| formula | space group | method | bulk modulus [GPa] |
|---|---|---|---|
| Cl8H2KU | P-1, #2 | ML-r2SCAN+rVV10 | 11.5 |
| Ti4SiB2N2 | P-6m2 | ML-r2SCAN | 227 |
| La3Na3S8Sn | R-3m, #166 | ML-r2SCAN+rVV10 | 39.2 |
| Y3Cu4P4 | Immm | ML-r2SCAN | 116 |